| formula | theory | remark | formation energy per atom [eV/atom] |
|---|---|---|---|
| amorphous (B₂O₃)₀.₆₀₉(HfO₂)₀.₂₆₁(Sc₂O₃)₀.₁₃ | ML-r2SCAN+rVV10 | a learned potential made the glass | -2.95 |
| amorphous Nb45La28Ti27 oxide | ML-r2SCAN+rVV10 | a learned potential made the glass | -3.27 |
| amorphous Si38Y37Hf25 oxynitride with 8% N | ML-r2SCAN+rVV10 | a learned potential made the glass | -3.34 |
| amorphous (SnO₂)₀.₄₈(HfO₂)₀.₃₁(ZnO)₀.₂₁ | ML-r2SCAN+rVV10 | a learned potential made the glass | -2.36 |
| amorphous N54Zr27Nb19 oxide | ML-r2SCAN+rVV10 | a learned potential made the glass | -2.30 |
| amorphous (Ta₂O₅)₀.₅(B₂O₃)₀.₃₉(La₂O₃)₀.₁₁ | ML-r2SCAN+rVV10 | a learned potential made the glass | -2.94 |
| amorphous (Ta₂O₅)₀.₄₀₇(Bi₂O₃)₀.₂₈₈(TiO₂)₀.₃₀₅ | ML-r2SCAN+rVV10 | a learned potential made the glass | -2.64 |
| amorphous (Ga₂O₃)₀.₄₀₈(ZnO)₀.₄₃₇(SnO₂)₀.₁₅₅ | ML-r2SCAN+rVV10 | a learned potential made the glass | -1.85 |
| amorphous Zn₃₈In₁₈Se₄₄ (at.%) | ML-r2SCAN+rVV10 | a learned potential made the glass | -0.57 |
| amorphous Si₃₀H₃₀N₂₁C₁₉ (mass density 2.690 g cm⁻³) | ML-r2SCAN+rVV10 | a learned potential made the glass | -0.38 |
| amorphous Si60Ti40 oxynitride with 52% N | ML-r2SCAN+rVV10 | a learned potential made the glass | -2.07 |
| amorphous Ge20Si9Ta71 | ML-r2SCAN+rVV10 | a learned potential made the glass | -0.14 |
| amorphous (B₂O₃)₀.₆(P₂O₅)₀.₂₁₈(SiO₂)₀.₁₈₂ | ML-r2SCAN+rVV10 | a learned potential made the glass | -2.49 |
| amorphous P₂O₅–SiO₂ (62.6 mol% P₂O₅, 37.4 mol% SiO₂) | ML-r2SCAN+rVV10 | a learned potential made the glass | -2.37 |
| amorphous (BaO)₀.₅₆(GeO₂)₀.₄₄ | ML-r2SCAN+rVV10 | a learned potential made the glass | -2.56 |
| amorphous Lu₀.₈Si₀.₁₅Sc₀.₀₅O₀.₅₆N₀.₆₈ | ML-r2SCAN+rVV10 | a learned potential made the glass | -2.45 |